# ML estimates for known or invented materials (not simulated directly)

AuPdZrHf (P4mm, no. 99) by ML-DFT (r2SCAN) -> predicted bandgap 0.0 eV
Zn9Co5Ir6 (Cmcm) by ML-DFT (r2SCAN) -> plasma energy ħω_p 3.3 eV
Pr3SiBr5 (C2/m, no. 12) by ML-r2SCAN+rVV10 -> heat of formation -1.8 eV per atom
Ba3In2(VO4)4 (P21/c), (210) surface, from the bulk band edges by ML-hybrid DFT (HSE06) -> ionization potential 8.1 eV